These calculated values have been blurred a little, so none is exact.

For a system consisting of a Ga atom occupying an In lattice site complexed with a N atom occupying an O lattice site in bixbyite In2O3 (Ia-3, no. 206), the approximate HSE association energy for neutral pair from neutral constituents (positive if bound) is about 0.0 eV.
If you need the association energy for neutral pair from neutral constituents (positive if bound) for the F interstitial complexed with the H interstitial in InGaZnO4 (P2/m, no. 10, an ordered alloy) (remark: F_i can rearrange into a lower defect), approximate HSE gives 3.17 eV.
For the association energy for neutral pair from neutral constituents (positive if bound) of a Ca atom occupying an Al lattice site complexed with a Hf atom occupying an Al lattice site in alpha-Al2O3 (R-3c, no. 167), approximate HSE yields about 6.8 eV.
Density functional theory with approximate HSE puts the association energy for neutral pair from neutral constituents (positive if bound) for a Hf atom occupying an In lattice site complexed with a Si atom occupying an In lattice site in cubic In2O3 at about 0.45 eV.
The table lists the approximate HSE association energy for neutral pair from neutral constituents (positive if bound) for N on O's site next to N on O's site in rutile SnO2 (P42/mnm) as 0.2 eV.
